{"compound": "Sc4HfZr3", "space_group": "Pmn21", "method": "ML-r2SCAN", "imaginary dielectric function ε2(633 nm)": 20.6}
{"compound": "Nb2Bi2CaO9", "space_group": "Cmc21", "method": "ML-r2SCAN", "estimated smallest direct gap including spin–orbit coupling (SOC) [eV]": 3.06}
{"compound": "TlCr2V3S8", "space_group": "Cm", "method": "ML-r2SCAN", "atomisation energy per atom [eV per atom]": 4.41}
{"compound": "V4Ba4O11", "space_group": "Pm", "method": "ML-r²SCAN+U and HSE06", "maximum effective transverse piezoelectric coefficient e31,f [C/m²]": 0.69}